Approximate values from a learned model (not calculations)

## tetragonal YNi5BiSbAs3 [I4mm]
ML-r2SCAN results
plasma frequency: 4.19 eV

## Al3Cu2Sb3 [Cmcm]
ML-r2SCAN results
plasma frequency: 3.52 eV

## tetragonal Hf2MgTaN4 [I-4m2]
ML-r2SCAN results
plasma frequency: 5.97 eV

## orthorhombic Sb2RhGa3 [Fmmm]
ML-r2SCAN results
plasma frequency: 4.18 eV

## cubic MoZn6 [Fm-3m]
ML-r2SCAN results
plasma frequency: 3.78 eV

## tetragonal La2Fe3Zn4Sn [P-4m2]
ML-r2SCAN results
plasma frequency: 2.33 eV

## cubic YPt4Pb12 [Im-3]
ML-r2SCAN results
plasma frequency: 3.16 eV

## cubic NbRuAl2 [Fm-3m]
ML-r2SCAN results
plasma frequency: 5.56 eV